Within ML-HSE06, amorphous Sr69Sb31 oxynitride with 17% N (remark: a learned potential made the glass) is found to have an estimated bandgap with tail states of 3.10 eV.

Within ML-HSE06, amorphous Sr52S48 oxide (remark: a learned potential made the glass) is found to have an estimated bandgap with tail states of 5.24 eV.

Within ML-r²SCAN+D3, amorphous Si14S71Te15 (remark: a learned potential made the glass) is found to have an estimated bandgap energy with band tails omitted of 1.76 eV.

Al16.5Si12Y9O62.4 glass was studied in ML-HSE06 (remark: a learned potential made the glass), where its estimated bandgap with tail states equals 5.59 eV.

Si–Ta–Al–O–N glass (19.3 at.% Si, 14.2 at.% Ta, 1 at.% Al, 45.2 at.% O and 20.3 at.% N) was studied in ML-HSE06 (remark: a learned potential made the glass), where its estimated bandgap with tail states equals 3.35 eV.

GeSbSe glass (atomic ratio Ge:Sb:Se = 49:26:25) was studied in ML-HSE06 (remark: a learned potential made the glass), where its estimated bandgap energy with band tails omitted equals 1.38 eV.

germania glass was studied in ML-HSE06 (remark: a learned potential made the glass), where its estimated bandgap with tail states equals 4.85 eV.

Within ML-HSE06, SiAsTeSe glass (atomic ratio Si:As:Te:Se = 36:29:30:5) (remark: a learned potential made the glass) is found to have an estimated bandgap energy with band tails omitted of 1.75 eV.

Si–Mg–O–N glass (25.7 at.% Si, 17.1 at.% Mg, 34.9 at.% O and 22.3 at.% N) was studied in ML-HSE06 (remark: a learned potential made the glass), where its estimated bandgap with tail states equals 4.16 eV.

Within ML-r²SCAN, Mg23Al19Si2.2O55.8 glass (remark: a learned potential made the glass) is found to have an estimated bandgap with tail states of 3.70 eV.

amorphous Si8Ge92 was studied in ML-HSE06 (remark: a learned potential made the glass), where its estimated bandgap energy with band tails omitted equals 1.61 eV.

Within ML-HSE06, Si27Sr9.5O63.5 glass (remark: a learned potential made the glass) is found to have an estimated bandgap with tail states of 5.40 eV.

Within ML-r²SCAN+D3, GeSbTe glass (atomic ratio Ge:Sb:Te = 30:15:55) (remark: a learned potential made the glass) is found to have an estimated bandgap energy with band tails omitted of 0.94 eV.

Ta16.3Al12.1Si4.2O67.4 glass was studied in ML-r²SCAN (remark: a learned potential made the glass), where its estimated bandgap with tail states equals 3.74 eV.

Within ML-HSE06, Si22.9Ta5.6La4.6O66.8 glass (remark: a learned potential made the glass) is found to have an estimated bandgap with tail states of 5.40 eV.

Within ML-r²SCAN, Y–Si–Sr–O–N glass (23.9 at.% Y, 12.5 at.% Si, 4 at.% Sr, 48.8 at.% O and 10.7 at.% N) (remark: a learned potential made the glass) is found to have an estimated bandgap with tail states of 3.39 eV.

SiSbSeS glass (atomic ratio Si:Sb:Se:S = 15:23:40:22) was studied in ML-r²SCAN+D3 (remark: a learned potential made the glass), where its estimated bandgap energy with band tails omitted equals 1.97 eV.

Si20.1Ta9.1Sc3.2O67.6 glass was studied in ML-HSE06 (remark: a learned potential made the glass), where its estimated bandgap with tail states equals 5.17 eV.

Mg20.8Si12.5Al8.3O58.3 glass was studied in ML-HSE06 (remark: a learned potential made the glass), where its estimated bandgap with tail states equals 5.16 eV.

Within ML-r²SCAN, amorphous Ge63Y24Al13 oxide (remark: a learned potential made the glass) is found to have an estimated bandgap with tail states of 3.79 eV.

Sc–Si–Sr–Ti–O–N glass (15.4 at.% Sc, 15 at.% Si, 10.3 at.% Sr, 2.1 at.% Ti, 36 at.% O and 21.1 at.% N) was studied in ML-HSE06 (remark: a learned potential made the glass), where its estimated bandgap with tail states equals 3.71 eV.

Within ML-r²SCAN+D3, GeAsSbTeSe glass (atomic ratio Ge:As:Sb:Te:Se = 3:18:7:7:65) (remark: a learned potential made the glass) is found to have an estimated bandgap energy with band tails omitted of 1.44 eV.

Within ML-r²SCAN, Si–Ta–O–N glass (28 at.% Si, 7 at.% Ta, 48.1 at.% O and 16.9 at.% N) (remark: a learned potential made the glass) is found to have an estimated bandgap with tail states of 2.49 eV.

Within ML-HSE06, amorphous Sb29Ge4S54Se13 (remark: a learned potential made the glass) is found to have an estimated bandgap energy with band tails omitted of 2.03 eV.